A fitted model's guesses for real and hypothetical materials (not first-principles results).

* triclinic Ba1 Ca2 O9 Si3 (space group P-1), Cr_Ca: ML-r2SCAN with HSE06 band edges (remark: further charges may be stable) transition level above valence band (0/-1) 5.67 eV
* CrKCl4 (space group P-42c), O on Cl's site: ML-r2SCAN with HSE06 band edges (remark: further charges may be stable) transition level above valence band (0/-1) 2.31 eV
* triclinic Au1 I4 Na1 O12 (space group P1), H_i: ML-DD-RSH-CAM (remark: further charges may be stable) transition level above valence band (0/-1) 3.95 eV
* rhombohedral Al1 P1 Se1 Zn1 (space group R3m), Li_Zn: ML-r2SCAN with HSE06 band edges (remark: further charges may be stable) transition level above valence band (0/-1) 0.51 eV
* monoclinic Ba1 O9 Te1 W2 (space group P21), H_i: ML-DFT-HSE06 (remark: further charges may be stable) transition level above valence band (0/-1) 4.07 eV
* cubic Al2 Mg1 O4 (space group Fd-3m), Li_Mg: ML-DD-RSH-CAM (remark: further charges may be stable) transition level above valence band (0/-1) 2.69 eV
* Cu2BeSiTe4 (space group I-42m), Te vacancy: ML-r2SCAN with HSE06 band edges (remark: further charges may be stable) transition level above valence band (0/-1) 0.56 eV
* trigonal Cu1 Te2 Y1 (space group P3m1), Mn_Cu: ML-DFT-HSE06 (remark: further charges may be stable) transition level above valence band (0/-1) 1.13 eV
* trigonal Al1 Cu1 S2 (space group P-3), V_S: ML-DD-RSH-CAM (remark: further charges may be stable) transition level above valence band (0/-1) 2.74 eV
* orthorhombic Cu2 Hf1 K2 Te4 (space group C222), Zr_Hf: ML-DD-RSH-CAM (remark: further charges may be stable) transition level above valence band (0/-1) 1.80 eV
* monoclinic O1 P1 Ru1 (space group P21/c), V_Ru: ML-r2SCAN with HSE06 band edges (remark: further charges may be stable) transition level above valence band (0/-1) 0.57 eV
* cubic N4 Pt3 (space group Fd-3m), C_N: ML-DFT-HSE06 (remark: further charges may be stable) transition level above valence band (0/-1) 0.46 eV
* rhombohedral As3 Hf2 Li1 O12 (space group R-3c), Nb_Hf: ML-r2SCAN with HSE06 band edges (remark: further charges may be stable) transition level above valence band (0/-1) 4.35 eV
* WMoSe4 (space group Cmm2), Fe on Mo's site: ML-r2SCAN+rVV10 with HSE06 band edges (remark: further charges may be stable) transition level above valence band (0/-1) 0.77 eV
* orthorhombic ordered In0.25Al0.75N (space group Cmm2), N_In: ML-r2SCAN with HSE06 band edges (remark: further charges may be stable) transition level above valence band (0/-1) 2.39 eV
* RbYS2 (space group R-3m), Zr on Y's site: ML-DD-RSH-CAM (remark: further charges may be stable) transition level above valence band (0/-1) 4.00 eV